{"compound": "amorphous Ta59Si41 oxide", "method": "ML-r²SCAN", "remark": "a learned potential made the glass", "DC dielectric constant": 10.3}
{"compound": "rhombohedral NiTi4(PO4)6", "space_group": "R-3", "method": "ML-GGA-PBEsol", "B_0 [GPa]": 112}